Ti₂CCl₂–1L-GeSe interface; ML-r²SCAN+rVV10 with HSE06 band edges (remark: this method failed a lab check); Φ_Bn: 1.4 eV
osmium (101̄0)–1L-BiOI interface; ML-r²SCAN+rVV10 with HSE06 band edges (remark: this method failed a lab check); Φ_Bn: -0.4 eV
monolayer InSe on ZrN(100); ML-r²SCAN+rVV10 with HSE06 band edges (remark: this method failed a lab check); Φ_Bn: 0.3 eV
monolayer α-In2Se3 (tetrahedral In down) on MoSi2(110); ML-r²SCAN+rVV10 with HSE06 band edges (remark: this method failed a lab check); Φ_Bn: 0.1 eV
antimony (011̄2)–1L-BiOBr interface; ML-r²SCAN+rVV10 with HSE06 band edges (remark: this method failed a lab check); Φ_Bn: -0.3 eV
monolayer InSe on TaSe2; ML-r²SCAN+rVV10 with HSE06 band edges (remark: this method failed a lab check); Φ_Bn: 1.4 eV
Ti₂CCl₂–1L-BiOBr interface; ML-r²SCAN+rVV10 with HSE06 band edges (remark: this method failed a lab check); Φ_Bn: -0.1 eV
molybdenum (110)–1L-MoTe₂ interface; ML-r²SCAN+rVV10 with HSE06 band edges (remark: this method failed a lab check); Φ_Bn: 0.6 eV
monolayer α-In2Se3 (octahedral In down) on Mo(110); ML-r²SCAN+rVV10 with HSE06 band edges (remark: this method failed a lab check); Φ_Bn: 0.2 eV
bismuth (011̄2)–1L-PdS₂ interface; ML-r²SCAN+rVV10 with HSE06 band edges (remark: this method failed a lab check); Φ_Bn: 0.5 eV
niobium carbide (100)–1L-WSi₂N₄ interface; ML-r²SCAN+rVV10 with HSE06 band edges (remark: this method failed a lab check); Φ_Bn: 0.5 eV
bismuth (0001)–1L-GaS interface; ML-r²SCAN+rVV10 with HSE06 band edges (remark: this method failed a lab check); Φ_Bn: 0.5 eV
ruthenium dioxide (110)–1L-WSi₂N₄ interface; ML-r²SCAN+rVV10 with HSE06 band edges (remark: this method failed a lab check); Φ_Bn: 2.1 eV
palladium ditelluride–1L-PtS₂ interface; ML-r²SCAN+rVV10 with HSE06 band edges (remark: this method failed a lab check); Φ_Bn: 0.7 eV
monolayer SnS on Ta2Se; ML-r²SCAN+rVV10 with HSE06 band edges (remark: this method failed a lab check); Φ_Bn: 0.9 eV
nickel (111)–1L-GaTe interface; ML-r²SCAN+rVV10 with HSE06 band edges (remark: this method failed a lab check); Φ_Bn: 0.7 eV
aluminum (111)–1L-TiS₃ interface; ML-r²SCAN+rVV10 with HSE06 band edges (remark: this method failed a lab check); Φ_Bn: 0.2 eV
aluminum (111)–1L-PdSe₂ interface; ML-r²SCAN+rVV10 with HSE06 band edges (remark: this method failed a lab check); Φ_Bn: 0.9 eV
monolayer ZrS2 on PtTe; ML-r²SCAN+rVV10 with HSE06 band edges (remark: this method failed a lab check); Φ_Bn: 0.3 eV
platinum (111)–1L-GeS interface; ML-r²SCAN+rVV10 with HSE06 band edges (remark: this method failed a lab check); Φ_Bn: 1.2 eV
ruthenium (0001)–1L-Bi₂Te₃ interface; ML-r²SCAN+rVV10 with HSE06 band edges (remark: this method failed a lab check); Φ_Bn: -0.7 eV
ruthenium dioxide (110)–1L-MoS₂ interface; ML-r²SCAN+rVV10 with HSE06 band edges (remark: this method failed a lab check); Φ_Bn: 1.2 eV
Pt₃Sn (111)–1L-GeSe interface; ML-r²SCAN+rVV10 with HSE06 band edges (remark: this method failed a lab check); Φ_Bn: 1.1 eV
rhodium ditelluride–1L-SnS interface; ML-r²SCAN+rVV10 with HSE06 band edges (remark: this method failed a lab check); Φ_Bn: 1.5 eV
lead (100)–1L-SnS interface; ML-r²SCAN+rVV10 with HSE06 band edges (remark: this method failed a lab check); Φ_Bn: 0.8 eV
lead (111)–1L-MoSSe (Se side down) interface; ML-r²SCAN+rVV10 with HSE06 band edges (remark: this method failed a lab check); Φ_Bn: 0.6 eV
platinum (110)–1L-ZrSe₃ interface; ML-r²SCAN+rVV10 with HSE06 band edges (remark: this method failed a lab check); Φ_Bn: 0.3 eV
monolayer ZrSe3 on VN(100); ML-r²SCAN+rVV10 with HSE06 band edges (remark: this method failed a lab check); Φ_Bn: 0.4 eV
rhodium (100)–1L-BiOCl interface; ML-r²SCAN+rVV10 with HSE06 band edges (remark: this method failed a lab check); Φ_Bn: -0.2 eV
1T-TaSe₂–1L-PdSe₂ interface; ML-r²SCAN+rVV10 with HSE06 band edges (remark: this method failed a lab check); Φ_Bn: 1.3 eV
monolayer MoS2 on Pd(111); ML-r²SCAN+rVV10 with HSE06 band edges (remark: this method failed a lab check); Φ_Bn: 0.9 eV
monolayer SnS2 on Ta(111); ML-r²SCAN+rVV10 with HSE06 band edges (remark: this method failed a lab check); Φ_Bn: 0.8 eV